| crystal | space group | method | remark | result |
|---|---|---|---|---|
| FrKN4 | No. 7 | ML-r2SCAN, quasi-harmonic to first order | - | r²SCAN orientation-averaged coefficient of linear thermal expansion at room temperature 35.5 ppm/°C |
| YSc2S3 | No. 164 | ML-r²SCAN | - | bulk modulus 105 GPa |
| NaAgAu2Ti2O6 | No. 63 | ML-HSE | - | estimated energy gap 1.96 eV |
| (110)-oriented SO2 surface | No. 136 | ML-BEEF-vdW, on RPBE's structures | - | N adsorption energy (BEEF-vdW) 2.11 eV |
| RbFe6Ga6Ge6 | P-6 | ML-r²SCAN | - | estimated energy gap 0.00 eV |
| Cs6OsI3Cl10 | I4/mmm | ML-r2SCAN+rVV10 | - | electron band mass 8.1 m0 |
| Nb0.9La0.1O2.4/WS2 monolayer insulator-semiconductor interface | - | ML-r2SCAN with hybrid band edges | a learned potential made the glass; this method failed a lab check | electron barrier height 0.13 eV |
| Mo2AsPO8 | C2/m | ML-r2SCAN+U | - | modulus of rigidity 79 GPa |